Machine-learning estimates, not calculations

Compound & Symmetry & Case & Method & Migration barrier [eV] \\
\hline
SiC & P6$_3$mc & vacancy-mediated vanadium diffusion on the carbon sublattice, 4H, neutral & ML-HSE & 4.72 \\